Neural-network predictions

We ran ML-r2SCAN shifted to the HSE06 gap on monoclinic CaGe3Se6F38 (space group C2/c) and found that its birefringence Δn at long wavelengths is 0.039. When rhombohedral TlNpBr6 (space group R-3) is calculated with ML-r2SCAN+rVV10 shifted to the HSE06 gap, the birefringence Δn at long wavelengths is 0.056.